# Neural-network predictions for possibly hypothetical materials (not simulated directly)

Crystal & Theory & Remark & Young's modulus E [GPa] \\
\hline
amorphous Sb14Se59Te27 & ML-r2SCAN+rVV10 & a learned potential made the glass & 17.3 \\
non-crystalline zinc boron oxynitride (Zn0.57B0.43O1.126N0.059) & ML-r2SCAN+rVV10 & a learned potential made the glass & 75 \\
non-crystalline Al0.52Ti0.28Hf0.2Ox & ML-r2SCAN+rVV10 & a learned potential made the glass & 148 \\
non-crystalline MgBaOx (Mg:Ba = 67:33) & ML-r2SCAN+rVV10 & a learned potential made the glass & 71 \\